CNb3Sn (Pm-3m, cubic) was studied in ML-r²SCAN, where its compression modulus equals 196 GPa. zinc-tellurium-selenium glass (28 at.% Zn, 19 at.% Te and 53 at.% Se) was studied in ML-r2SCAN+rVV10 (remark: a learned potential made the glass), where its E_form equals -0.3 eV atom⁻¹. ZrO2 covered by crystalline TaAlN2 was studied in ML-r²SCAN (remark: a learned potential made the glass; this method failed a lab check), where its effective work function equals 3.9 eV. Ca2Sc2SeSr (Pmmn, orthorhombic) was studied in ML-r2SCAN+rVV10, where its heat of formation equals -0.6 eV atom⁻¹. Within ML-r2SCAN+rVV10, Cs2NaBiBr6 (P21/c) is found to have an effective hole mass of 4 mₑ. Within ML-r²SCAN, a neutral O monovacancy in strontium orthogermanate (Sr2GeO4) (P21/c, monoclinic) (O-rich) is found to have an energy of formation of 3.9 eV. A neutral Sn vacancy in La2Zn3Sn6 (Cmcm) (Sn-rich) was studied in ML-r²SCAN, where its energy of formation equals 0.6 eV. Within ML-r²SCAN, ordered Hf0.75Ti0.25SnO4 (Cmmm, orthorhombic) is found to have an effective hole mass of 1.7 mₑ. Nb-doped MgO glass (6 cation % Nb) was studied in ML-r2SCAN+rVV10 (remark: a learned potential made the glass), where its E-modulus equals 124 GPa. Sc2Cu2Ga (P4/mbm) was studied in ML-r²SCAN, where its plasma frequency ω_p equals 4.2 eV. Within ML-r²SCAN, a (150) slab of AgZr3 (Imm2, orthorhombic) is found to have a work function of 3.7 eV. Within ML-r²SCAN, Sr4Zr8Te9 (Fd-3m) is found to have a shear modulus μ of 33 GPa. Hf2AlBi3 (P-4m2) was studied in ML-r²SCAN, where its heat of formation equals -0.2 eV atom⁻¹. the SrSn0.25Ti0.75O3/Ca0.5Pb0.5Sn0.5Ti0.5O3 interface grown on KTa0.5Nb0.5O3(001) was studied in an ML model of a dielectric-dependent hybrid + spin-orbit coupling (remark: this method failed a lab check), where its barrier height for electrons going from SrSn0.25Ti0.75O3 to Ca0.5Pb0.5Sn0.5Ti0.5O3 equals 0.8 eV. Within ML-r²SCAN, Er4NiGa12 (Im-3m) is found to have a heat of formation of -0.6 eV atom⁻¹. Within ML-r²SCAN, a (001) slab of ordered Si0.5Sn0.5C (I-42d, tetragonal) is found to have an ionization energy of 4.9 eV. Si replacing Ge in germanium dioxide (GeO2) (P42/mnm, tetragonal) was studied in ML-r2SCAN with HSE06 band edges (remark: further charges may be stable), where its (1+/0) CTL above the VBM equals 0.3 eV. Sb2O2F6 (P21/c) was studied in ML-r2SCAN+rVV10, where its electron band mass equals 0.7 mₑ. BaSrTi2O6(110) [perovskite (100)] covered by BiOI(001) was studied in ML-r2SCAN+rVV10 (remark: this method failed a lab check), where its interface separation energy equals 0.4 J m⁻². Cr replacing Mo in molybdenum sulfide selenide (MoSeS) (P-3m1, trigonal) was studied in ML-r2SCAN+rVV10 with HSE06 band edges (remark: further charges may be stable), where its (1+/0) CTL above the VBM equals 0.1 eV. Hf27.2Al7.1Zr3.6Si1.6O30.9N29.7 glass was studied in ML-r²SCAN (remark: a learned potential made the glass), where its zero-frequency dielectric constant equals 22. Within ML-HSE06 + spin-orbit coupling, Al0.9375Ga0.0625P/Al0.9375Ga0.0625As on InP(001) (remark: this method failed a lab check) is found to have a barrier height for electrons going from Al0.9375Ga0.0625P to Al0.9375Ga0.0625As of 0.4 eV. Within ML-r²SCAN, Ba2NiO6Th (P63/mmc, hexagonal) is found to have a shear modulus μ of 54 GPa. Within ML-r²SCAN, Cs and Al on each other's sites in Cs2LiAlAs2 (Cmce) (charge: 0) is found to have a total energy change on exchanging the positions of two nearby atoms of 3.6 eV.